Machine-learning estimates for known or invented materials (not simulated directly).

According to ML-r2SCAN+rVV10, a (14-50)-oriented rhombohedral Mo6MgCl14 surface in R-3 (from the bulk band edges) has an E_vac − E_VBM of 6.94 eV.
According to ML-r²SCAN, the (100) surface of LiPO3 in C2/c (from the bulk band edges) has an E_vac − E_VBM of 6.60 eV.
According to ML-HSE, a (010)-oriented triclinic CaH6Mo4Se16 surface in P-1 (from the bulk band edges) has an E_vac − E_VBM of 5.57 eV.
According to ML-HSE, the (116) surface of BaCdF4 in I41/amd (from the bulk band edges) has an E_vac − E_VBM of 8.89 eV.
According to ML-HSE, a (011)-oriented triclinic Sr3Sb2O6 surface in P-1 (from the bulk band edges) has an E_vac − E_VBM of 5.14 eV.
According to ML-r²SCAN, a (100)-oriented tetragonal Ti2CaBaO6 surface in I-4 (from the bulk band edges) has an E_vac − E_VBM of 6.28 eV.
At the ML-r²SCAN level, a (30-1)-oriented monoclinic Zn9CuS10 surface in C2/m (from the bulk band edges) shows an E_vac − E_VBM of 5.87 eV.
According to ML-r²SCAN, a (100)-oriented monoclinic HfCaGe2O7 surface in C2 (from the bulk band edges) has an E_vac − E_VBM of 8.58 eV.
At the ML-HSE level, a (11-20)-oriented rhombohedral VCu3SeS3 surface in R3m (from the bulk band edges) shows an E_vac − E_VBM of 5.04 eV.
According to ML-r²SCAN, the (20-1) surface of Li8Ba3Ca3Si4N12 in C2/m (from the bulk band edges) has an E_vac − E_VBM of 2.32 eV.
According to ML-r2SCAN+U, a (10-12)-oriented trigonal Ti2GeO6 surface in P-31m (from the bulk band edges) has an E_vac − E_VBM of 7.73 eV.
According to ML-r²SCAN, the (100) facet of tetragonal Y2WO6 (yttrium oxytungstate) in P42/mnm (from the bulk band edges) has an E_vac − E_VBM of 7.62 eV.
At the ML-HSE level, the (112) surface of Ba3Ga2O6 in I4/mmm (from the bulk band edges) shows an E_vac − E_VBM of 4.38 eV.
According to ML-HSE, a (21-1)-oriented monoclinic Na2CuV2O4F6·2H2O surface in P21/c (from the bulk band edges) has an E_vac − E_VBM of 8.11 eV.
At the ML-HSE level, a (010)-oriented orthorhombic Cu2AgPO4 surface in Pmn21 (from the bulk band edges) shows an E_vac − E_VBM of 5.98 eV.
According to ML-r²SCAN, the (311) surface of TiPdGe in F-43m (from the bulk band edges) has an E_vac − E_VBM of 4.46 eV.
At the ML-HSE level, the (001) facet of monoclinic La2O2(SO4) (lanthanum oxysulphate) in C2/c (from the bulk band edges) shows an E_vac − E_VBM of 6.19 eV.
According to ML-HSE, the (010) surface of AgBe2AlS4 in Pc (from the bulk band edges) has an E_vac − E_VBM of 6.80 eV.
At the ML-r²SCAN level, a (010)-oriented HP-vanadyl diphosphate surface (from the bulk band edges) shows an E_vac − E_VBM of 7.12 eV.
According to ML-r2SCAN+rVV10, the (110) surface of PbSn5Br12 in C2/m (from the bulk band edges) has an E_vac − E_VBM of 6.21 eV.
At the ML-r²SCAN level, a (001)-oriented monoclinic Li2P2O7 surface in C2/m (from the bulk band edges) shows an E_vac − E_VBM of 8.15 eV.
At the ML-r2SCAN+rVV10 level, the (110) surface of NaAsS6 in Pca21 (from the bulk band edges) shows an E_vac − E_VBM of 5.93 eV.
According to ML-r²SCAN, a (0001)-oriented hexagonal Sr5V3O12F surface in P63/m (from the bulk band edges) has an E_vac − E_VBM of 6.19 eV.
According to ML-HSE, a (001)-oriented tetragonal Cu2BaO4 surface in I41/a (from the bulk band edges) has an E_vac − E_VBM of 5.94 eV.
At the ML-HSE level, a (001)-oriented triclinic V2NiTe2O10 surface in P-1 (from the bulk band edges) shows an E_vac − E_VBM of 6.88 eV.
At the ML-r²SCAN level, a (11-20)-oriented trigonal HfCa3Ba3SiO10 surface in P3 (from the bulk band edges) shows an E_vac − E_VBM of 3.58 eV.
According to ML-r²SCAN, a (10-2)-oriented monoclinic ZnAg2O2 surface in P21/c (from the bulk band edges) has an E_vac − E_VBM of 5.33 eV.
At the ML-HSE level, the (010) surface of Tl4O(CO3) in P21/m (from the bulk band edges) shows an E_vac − E_VBM of 5.18 eV.
According to ML-r²SCAN, the (10-2) facet of monoclinic Ca2MgSi2O7 (dicalcium magnesium disilicate) in P21/c (from the bulk band edges) has an E_vac − E_VBM of 6.55 eV.
According to ML-HSE, a (10-14)-oriented rhombohedral GdLiO2 surface in R-3m (from the bulk band edges) has an E_vac − E_VBM of 5.72 eV.
At the ML-r²SCAN level, the (001) surface of YLiS2 in Pnma (from the bulk band edges) shows an E_vac − E_VBM of 6.33 eV.
At the ML-HSE level, a (101)-oriented triclinic AgAs2F12 surface in P-1 (from the bulk band edges) shows an E_vac − E_VBM of 11.24 eV.